Machine-learned estimates follow: all values approximate what the named method would give, and none is a calculation or measurement. Some random noise has been added.

Based on ML-predicted HSE06, the binding energy (energy released when two neutral defects form a neutral pair) for the Zn monovacancy adjacent to a single Ba atom replacing Zn in ZnSe is estimated at 1.2 eV.
For a system consisting of an interface holding a sheet density of 9.9e14 Si atoms per cm² between Ir(111) and ZrO2(001) (baddeleyite structure) (remark: this method failed a lab check: a work of adhesion's change between two substrates), the ML-predicted r2SCAN+rVV10 impurity-modified work of separation is about 2.1 J/m2.
We consider a layer of W(110) on a substrate of orthorhombic perovskite-type LaScO3(100) with 10.9 atoms of S per square nanometre sandwiched between them (remark: this method failed a lab check: a work of adhesion's change between two substrates), for which the ML-predicted r2SCAN+rVV10 relaxed work of separation (cost per unit area of detaching the film, with the impurity on the more favourable face) is about 0.7 J/m2.
[ML-predicted HSE06] The pairing energy (isolated neutral defects minus neutral pair, positive if bound) for an empty Ge lattice site in the first coordination shell of Li occupying one Si site in SiGe, ordered as zinc blende (the real alloy is random) is 1.5 eV.
The ML-predicted HSE06 data give the stepwise interstitial binding energy for an interstitial Au atom trapped by a vacancy with one Al on neighbouring lattice sites in silicon (remark: all defects neutral) as 5.4 eV.
For the B_Si substitutional defect at the interface of SiGe(110) with an overlayer of LaSi2 (remark: an idealized interface), we find the ML-predicted r2SCAN segregation energy (negative when the best interface site is more stable than a site inside the semiconductor) to be -0.1 eV.
Evaluating the stepwise interstitial binding energy for interstitial Mo attached to a complex of one vacancy and four Sb on adjoining lattice sites in germanium (remark: all defects neutral) with ML-predicted HSE06 gives about 1.6 eV.
